F4̄3m ScNiSb(110)/R3̄m CsICl₂(123̄2) by ML-r2SCAN+rVV10 with HSE06 band edges => valence band discontinuity ΔE_v (positive if higher in ScNiSb) 1.9 eV
Fm3̄m CaF₂(111)/P4̄m2 InGaSb₂(100) [zincblende (110)] by ML-r2SCAN+rVV10 with HSE06 band edges => valence band discontinuity ΔE_v (positive if higher in CaF₂) -5.9 eV
R3̄m RbLaSe₂(101̄4)/Imma MgB₇(010) by ML-r2SCAN+rVV10 with HSE06 band edges => valence band discontinuity ΔE_v (positive if higher in RbLaSe₂) -1.1 eV
I4̄3m Li₃NbO₄(100)/F4̄3m InAs(111)A by ML-r2SCAN+rVV10 with HSE06 band edges => valence band discontinuity ΔE_v (positive if higher in Li₃NbO₄) -3.7 eV